Machine-learning estimates, not calculations

formula	symmetry	system	method	result
InGaZnO$_{4}$	P2/m	$\mathrm{Ge_{Ga}}$–$\mathrm{N_{i}}$, ordered arrangement of the alloy atoms	ML-estimated HSE	association energy (neutral pair from neutral constituents, positive = bound) 1.19 eV
baddeleyite-type HfO$_{2}$	-	$\mathrm{Sc_{Hf}}$–$\mathrm{Ta_{Hf}}$	ML-predicted HSE	association energy ($\mathrm{Sc_{Hf}}^{0}$ + $\mathrm{Ta_{Hf}}^{+1}$ → ($\mathrm{Sc_{Hf}}$–$\mathrm{Ta_{Hf}}$)$^{+1}$, positive = bound) 0.07 eV
diamond cubic Si	-	$\mathrm{C_{i}}$–$\mathrm{K_{i}}$	ML-predicted HSE	association energy (Fermi level in the middle of the gap, positive = bound) 0.73 eV
4H-SiC	P63mc	S on Si's site next to interstitial N	surrogate HSE	association energy ($\mathrm{S_{Si}}^{0}$ + $\mathrm{N_{i}}^{-1}$ → ($\mathrm{S_{Si}}$–$\mathrm{N_{i}}$)$^{-1}$, positive = bound) 1.49 eV